Machine-learning estimates, not calculations

ML-HSE06 hybrid DFT gives Bi on Ge's site next to vanadium (V, which isn't a vacancy) on Ge's site in diamond-cubic Ge (Fd-3m) a complex binding energy for Bi_Ge[+1] + vanadium_Ge[-1] → (Bi_Ge-vanadium_Ge)[0] (energy released on pairing) of 0.77 eV.
ML-estimated HSE06 gives the nearest-neighbour pair of one As atom in place of a host O atom and the Re-on-In substitution in bixbyite In2O3 (Ia-3) a binding energy (positive if they attract) (As_O(0) + Re_In(+2) → As_O–Re_In(+2)) of 1.93 eV.
estimated HSE06 predicts that interstitial Ni next to interstitial P in zinc-blende InP has a charge-conserving binding energy for Ni_i(+2) + P_i(+1) → Ni_i–P_i(+3) of 0.03 eV.
ML-predicted HSE06 predicts that a nearest-neighbor pair of a nitrogen interstitial and zirconium substituting for silicon in α-quartz SiO2 has a binding energy (positive if they attract) (Zr_Si(0) + N_i(-1) → Zr_Si–N_i(-1)) of 0.6 eV.
ML-predicted HSE06 predicts that the Ta_Mo-Ti_Mo pair in 2H-MoS2 (P63/mmc) has an energy gain upon Ta_Mo(-1) + Ti_Mo(0) → Ta_Mo–Ti_Mo(-1) of -0.04 eV.
ML-predicted HSE06 gives the Si-on-Zr substitution in the first coordination shell of one Ge atom in place of a host Zr atom in monoclinic ZrO2 (P21/c) a Fermi-level-dependent binding energy at mid-gap of 0.61 eV.
ML-predicted HSE06 predicts that an empty Si lattice site in the first coordination shell of Nb occupying one Si site in β-Si3N4 has a binding energy (positive if they attract) (between neutral defects) of 3.92 eV.
ML-predicted HSE06 gives a nearest-neighbor pair of an extra, interstitial Li atom and Sc on the C site in cubic diamond (C) a charge-conserving binding energy for Sc_C(-1) + Li_i(+1) → Sc_C–Li_i(0) of 2.66 eV.
surrogate HSE06 gives the Ta_B-K_i complex in BN (F-43m) a binding energy of the complex formed via Ta_B(0) + K_i(+1) → Ta_B–K_i(+1) of 0.75 eV.
surrogate HSE06 predicts that the nearest-neighbour configuration of C substituting for N and the As_Al substitutional defect in wurtzite AlN (P63mc) has a binding energy (positive if they attract) (As_Al(+2) + C_N(-1) → As_Al–C_N(+1)) of 2.54 eV.
ML-HSE06 predicts that a nickel atom at an interstitial site beside aluminum substituting for magnesium in MgO (Fm-3m) has a binding energy (attraction positive) for Al_Mg(+1) + Ni_i(+2) → Al_Mg–Ni_i(+3) of -0.72 eV.
estimated HSE06 gives one W atom in place of a host Cu atom with a single N atom replacing O as its nearest neighbour in Cu2O (Pn-3m) a binding energy (positive if they attract) (between neutral defects) of 1.99 eV.
ML-HSE06 gives the first-neighbour pair formed by an interstitial O atom and C at an interstitial site in monoclinic Ga2O3 a binding energy (positive if they attract) (C_i(+1) + O_i(-2) → C_i–O_i(-1)) of 1.66 eV.
surrogate HSE06 predicts that the Ag_Zn-Li_Zn complex in zinc-blende ZnSe has a binding energy (attraction positive) for Ag_Zn(-1) + Li_Zn(-1) → Ag_Zn–Li_Zn(-2) of -0.34 eV.
ML-HSE06 predicts that substitutional Zr on the Sn sublattice paired with interstitial Na in litharge-type SnO has a binding energy with the Fermi level at the conduction band's bottom of 0.04 eV.
estimated HSE predicts that As on Ga's site next to interstitial vanadium (V, which isn't a vacancy) in zinc-blende GaAs (F-43m) has an association energy for Fermi energy at the conduction band edge (energy cost of separating the pair) of 1 eV.
ML-estimated HSE06 gives Hf on Ga's site next to interstitial H in wurtzite GaN (P63mc) a binding energy of the complex formed via Hf_Ga(+1) + H_i(+1) → Hf_Ga–H_i(+2) of -0.27 eV.
surrogate HSE06 gives the first-neighbour pair formed by the Ge_Si substitutional defect and a single Co interstitial in 4H-SiC a charge-neutral pair binding energy of 0.04 eV.
ML-estimated HSE06 gives Sn on In's site next to interstitial F in In0.5Ga0.5As, with In and Ga in alternate (001) planes (the real alloy is mostly random) a reaction energy gain for Sn_In(+1) + F_i(-1) → Sn_In–F_i(0) of 0.36 eV.
ML-predicted HSE06 gives Mg on the Ti sublattice as a nearest neighbour of Cl occupying one O site in anatase TiO2 a binding energy, neutral complex from neutral partners of 3.07 eV.
ML-predicted HSE06 predicts that an extra F atom between lattice sites with substitutional Ba on the Hf site as its nearest neighbour in polar orthorhombic HfO2 has a binding energy for Ba_Hf(0) + F_i(0) → Ba_Hf–F_i(0) of 1.35 eV.
estimated HSE06 predicts that the nearest-neighbour configuration of Ca on the Al sublattice and the As-on-O substitution in θ-Al2O3 (C2/m) has a binding energy of the neutral pair of 2.47 eV.
ML-HSE06 gives Cl at an interstitial site and a single Cu interstitial on neighbouring sites in zinc-blende ZnTe a binding energy with pair and constituents neutral of 2.32 eV.
surrogate HSE06 gives a single C interstitial in the first coordination shell of substitutional Ti on the Zn site in wurtzite ZnO a binding energy of the pair in charge state +1 of 0.51 eV.
estimated HSE06 predicts that the Mg_B substitutional defect adjacent to a single Si atom replacing As in cubic BAs has a binding energy, neutral complex from neutral partners of 0.08 eV.
estimated HSE predicts that B on Be's site next to interstitial vanadium (V, which isn't a vacancy) in wurtzite BeO (P63mc) has a pair binding energy for B_Be (q = -1) + vanadium_i (q = 0) -> (B_Be-vanadium_i) (q = -1) (energy released on pairing) of 3.38 eV.
ML-HSE06 predicts that C on Si's site next to Mg on Ge's site in zinc-blende SiGe (an ordered alloy) has a binding energy when E_F lies at the valence band's top of 0.83 eV.
ML-predicted HSE06 gives the nearest-neighbour pair of Sc substituting for Hf and substitutional W on the Zr site in Hf0.5Zr0.5O2 in hafnia's polar orthorhombic form, with Hf and Zr in alternate (001) planes an energy released by the reaction Sc_Hf(-1) + W_Zr(+2) → Sc_Hf–W_Zr(+1) of 0.49 eV.
ML-HSE06 gives tungsten substituting for aluminum paired with the aluminum vacancy in zinc-blende AlAs (F-43m) an equilibrium binding energy at the conduction band's bottom of 0.55 eV.
ML-predicted HSE06 gives Hf substituting for Sc paired with a Co_i interstitial in cubic Sc2O3 (Ia-3) a binding energy (Fermi level at mid-gap) of -0.18 eV.
estimated HSE06 gives Nb on W's site next to interstitial Cu in bulk 2H-WSe2 a charge-conserving binding energy for Nb_W(-1) + Cu_i(+1) → Nb_W–Cu_i(0) of 0.49 eV.
ML-estimated HSE06 gives the Hf_La-Cr_i complex in hexagonal La2O3 (P-3m1) a reaction energy gain for Hf_La(+1) + Cr_i(+1) → Hf_La–Cr_i(+2) of 0.39 eV.